Estimates for ideal, clean interfaces

According to surrogate r2SCAN+rVV10, Fm-3m Ag(100) on I41/amd Sn(100) has a work of separation of 1.6 J/m². According to surrogate r2SCAN+rVV10, a film of Ti6O(10-10) (P-31c) on Ta2N(10-10) (P-31m) has a work of separation of 5.98 J/m². At the surrogate r2SCAN+rVV10 level, a film of FeAl6(100) (Cmcm) on NaAlF4(010) (Cmcm) (remark: this method failed a lab check: work of separation) shows a work of separation of 0.39 J/m². According to surrogate r2SCAN+rVV10, a film of CuAl(10-1) (C2/m) on Ca(111) (Fm-3m) has a work of separation of 2.14 J/m². At the surrogate r2SCAN+rVV10 level, Hf(0001) deposited on B-ended MgB2(0001) (aluminium diboride type) (remark: this method has passed no lab check, and failed one on pairs that react) shows a work of separation of 7.71 J/m². At the surrogate r2SCAN+rVV10 level, a film of Nb5Si3(101) (I4/mcm) on V2GaC(0001) (P63/mmc) shows a work of separation of 4.65 J/m². According to surrogate r2SCAN+rVV10, a film of Ca(111) (Fm-3m) on LuIr2(111) (Fd-3m) has a work of separation of 2.95 J/m². According to surrogate r2SCAN+rVV10, a film of MnIr(112) (P4/mmm) on Dy2O3(110) (Ia-3) (remark: this method failed a lab check: work of separation) has a work of separation of 2.4 J/m². At the surrogate r2SCAN+rVV10 level, a film of Ba2ZrS4(001) (I4/mmm) on Ag2ZnSnS4(001) (I-42m) shows a work of separation of 0.61 J/m². According to surrogate r2SCAN+rVV10, a film of Au(100) (Fm-3m) on NbC(100) (Fm-3m) has a work of separation of 1.85 J/m². At the surrogate r2SCAN+rVV10 level, C2/m TiO(001) on Pnma PtSi(101) shows a work of separation of 2.46 J/m². At the surrogate r2SCAN+rVV10 level, a film of Hf3Ge2(110) (P4/mbm) on V2C(110) (Pbcn) shows a work of separation of 4.79 J/m². According to surrogate r2SCAN+rVV10, a film of ThRh3(100) (Pm-3m) on Sr3P4(100) (Fdd2) (remark: this method failed a lab check: work of separation) has a work of separation of 4.33 J/m². At the surrogate r2SCAN+rVV10 level, a film of SnSe(100) (Pnma) on SrZnF4(112) (I41/a) shows a work of separation of 0.34 J/m². At the surrogate r2SCAN+rVV10 level, a film of Ag(111) (Fm-3m) on TlInTe2(110) (I4/mcm) (remark: this method failed a lab check: work of separation) shows a work of separation of 1.05 J/m². According to surrogate r2SCAN+rVV10, a film of LaMg2(111) (Fd-3m) on LaMg3(111) (Fm-3m) has a work of separation of 1.77 J/m². At the surrogate r2SCAN+rVV10 level, I4/mmm WSi2(101) on Pmn21 AgCd2GaS4(010) (remark: this method failed a lab check: work of separation) shows a work of separation of 1.26 J/m². At the surrogate r2SCAN+rVV10 level, a film of NbTe4(100) (P4/mcc) on Mo3Ga(110) (Pm-3n) shows a work of separation of 2.63 J/m². At the surrogate r2SCAN+rVV10 level, a film of ScRh3(100) (Pm-3m) on Na3AgO2(001) (Ibam) (remark: this method failed a lab check: work of separation) shows a work of separation of 1.27 J/m². At the surrogate r2SCAN+rVV10 level, a film of MgS(100) (Fm-3m) on La2Hf2O7(110) (Fd-3m) shows a work of separation of 0.94 J/m². According to surrogate r2SCAN+rVV10, a film of Cr3C2(001) (Pnma) on PdSi(111) (Pnma) has a work of separation of 3.89 J/m². According to surrogate r2SCAN+rVV10, F-43m AlAs(110) on I4/mmm Cs2HgO2(110) has a work of separation of 0.48 J/m². At the surrogate r2SCAN+rVV10 level, a film of LaOBr(001) (P4/nmm) on SrMg2Sb2(0001) (P-3m1) shows a work of separation of 0.32 J/m². At the surrogate r2SCAN+rVV10 level, a film of Tb(0001) (P63/mmc) on GaN(111)A (F-43m) (remark: this method failed a lab check: work of separation) shows a work of separation of 3.95 J/m². At the surrogate r2SCAN+rVV10 level, P6/mmm ScB2(0001) on Cmcm VB(111) shows a work of separation of 5.93 J/m². According to surrogate r2SCAN+rVV10, Pm-3m FeNi3(111) on R-3m As(0001) has a work of separation of 1.86 J/m². At the surrogate r2SCAN+rVV10 level, a film of CaS(100) (Fm-3m) on InOF(101) (Fddd) shows a work of separation of 0.83 J/m². At the surrogate r2SCAN+rVV10 level, a film of Ti2GaC(0001) (P63/mmc) on Pd2Si(0001) (P-62m) shows a work of separation of 4.21 J/m². At the surrogate r2SCAN+rVV10 level, Hf(0001) deposited on BeAl2O4(100) (olivine type) (remark: this method failed a lab check: a work of adhesion's change between two substrates) shows a work of separation of 2.17 J/m². At the surrogate r2SCAN+rVV10 level, a film of PbS(100) (Fm-3m) on RbErS2(0001) (R-3m) shows a work of separation of 0.22 J/m². At the surrogate r2SCAN+rVV10 level, a film of Ac(110) (Fm-3m) on MoO3(100) (Pnma) (remark: this method failed a lab check: work of separation) shows a work of separation of 4.92 J/m². According to surrogate r2SCAN+rVV10, a film of Au(111) (Fm-3m) on Ag2F(01-11) (P-3m1) has a work of separation of 1.67 J/m².